Estimates from a network trained on simulations for possibly hypothetical materials (not first-principles results)

ML ZrS2 on a TiSe2 electrode | ML-r2SCAN+rVV10 | work of adhesion W_adh for rigid separation: 0.26 J/m²